Machine-learning estimates, not calculations

monoclinic HfO$_2$ (P2$_1$/c), Si$_{\mathrm{Hf}}$-B$_{\mathrm{Hf}}$
functional: ML-estimated HSE06
remark: shallow levels aren't counted
E(0/+1) - E$_{VBM}$: 0.87 eV